Surrogate-model predictions

Compound	Theory	Remark	Interfacial work of separation [J m⁻²]
orthorhombic copper diselenide (010)/orthorhombic zirconium monosilicide (010) junction	ML-r2SCAN+rVV10	-	1.46
hexagonal Pt2Ge(11-21)/monoclinic nickel phosphorus trisulfide (001) junction	ML-r2SCAN+rVV10	this method failed a lab check: work of separation	0.67
tetragonal calcium hydride chloride (001)/tetragonal lanthanum oxychloride (001) junction	ML-r2SCAN+rVV10	-	0.2
thallium(0001) on top of Sc-ended scandium diboride (11−21)	ML-r2SCAN+rVV10	this method has passed no lab check, and failed one on pairs that react	1.3
tetragonal zirconia(001)/rhombohedral bismuth selenide (0001) junction	ML-r2SCAN+rVV10	-	0.27
cubic MgAu(110)/hexagonal Pt2B(0001) junction	ML-r2SCAN+rVV10	-	3.05
cubic rhodium(100)/cubic lithium chloride (100) junction	ML-r2SCAN+rVV10	this method failed a lab check: work of separation	0.64
hexagonal Hf5Si3(0001)/orthorhombic RuGa2(001) junction	ML-r2SCAN+rVV10	this method failed a lab check: work of separation	3.44
I4/m Ti5Te4(100) on Fm-3m Al(111)	ML-r2SCAN+rVV10	-	0.58
cubic nickel disilicide (111)/tetragonal dihafnium silicide (001) junction	ML-r2SCAN+rVV10	-	3.76
potassium(110) on top of Mo-ended trimolybdenum silicide (001)	ML-r2SCAN+rVV10	this method has passed no lab check, and failed one on pairs that react	1.02
cubic gallium nitride (110)/cubic strontium fluoride (110) junction	ML-r2SCAN+rVV10	-	0.77